Rough figures, taken from calculations and perturbed at random.

The approximate r2SCAN meta-GGA E(Ge site, 1st atomic layer of Ge) − E(main interface site) for Zn_Ge or Zn_Si at the Si$_{0.5}$Ge$_{0.5}$/Ge(001) heterointerface (sheet concentration of 1.55×10¹⁴ atoms/cm²) (remark: the alloy is an ordered stand-in) is about 0.11 eV.
For Cr$_\text{i}$ migration in tetragonal tin dioxide (P4$_2$/mnm, tetragonal, rutile, triply positive, unpaired electrons: 3) (remark: By the program's test, r2SCAN's top is a crossing of two electronic states, and not a smooth saddle), the approximate r2SCAN meta-GGA energy barrier for migration along [0 0 1] is 1.82 eV.
The value we adopt for the approximate HSE06 + SOC valence band discontinuity ΔE$_v$ (positive if higher in Ge$_{0.875}$Sn$_{0.125}$) of the Ge$_{0.875}$Sn$_{0.125}$–In$_{0.3125}$Ga$_{0.6875}$P heterointerface grown on GaAs(110) is about 1.33 eV.
The value we adopt for the approximate r²SCAN+rVV10 with HSE06 band edges valence band discontinuity ΔE$_v$ (positive if higher in CaAgP) of the hexagonal CaAgP(10$\bar{1}$0)/cubic CdS(111)A interface is about 1.99 eV.
Result for P4/nmm SrHCl(001) on Cmc21 SrBi2Ta2O9(100), approximate r²SCAN+rVV10 with HSE06 band edges level, valence band discontinuity ΔE$_v$ (positive if higher in SrHCl): 1.3 eV.
Note that the approximate r2SCAN meta-GGA segregation energy normalised per defect for the Rh Σ5(310) grain boundary with C at interstitial site 1 is about -1.11 eV.
Evaluating the metastable E(0/-1) - E$_{VBM}$ for Ge on Si's site next to Hf on Si's site in beta-Si3N4 (P63/m) with approximate r2SCAN meta-GGA gives about 4.44 eV.
According to approximate HSE06 hybrid DFT, the binding energy E$_b$ (neutral pair from neutral constituents, > 0 is attractive) for the Zr$_\text{Si}$–Ga$_\text{Si}$ complex in α-quartz silica equals about 0.51 eV.
With the approximate HSE06 + SOC functional, the bulk-to-site segregation energy for As-doped a-Ti$_{0.50}$Si$_{0.50}$/Si contact sample 17 (dopant on Si site 4, layer 2, coordination: 3 Ti + 3 Si) works out to about -0.7 eV.
If approximate HSE06 hybrid DFT is used for the Zn$_\text{Ga}$–Al$_\text{Ga}$ complex in β-gallium(III) oxide, the resulting binding energy E$_b$ (neutral pair from neutral constituents, > 0 is attractive) is 0.34 eV.
Based on approximate HSE06 + SOC, the conduction band discontinuity ΔE$_c$ (positive if higher in In$_{0.625}$Ga$_{0.375}$As) for AlAs0.6875Sb0.3125/In0.625Ga0.375As on InP(001) is estimated at -0.78 eV.
Entry for Cl as an interstitial at the interface of AlN on GaN(0001) (2.85×10¹⁴ per cm²): approximate r2SCAN meta-GGA interface segregation energy with respect to a bulk-like site in AlN = about -0.44 eV.
The predicted upper limit of the migration energy for three-dimensional diffusion for Si$_\text{i}$ migration in monoclinic IGZO (P2/m, monoclinic, ordered crystalline, net charge +4) (remark: In r2SCAN a form with the displaced host atom further from the guest, or the host further rearranged, lies up to 0.4 eV below the lowest compact form), using approximate r2SCAN meta-GGA, is 3.33 eV.
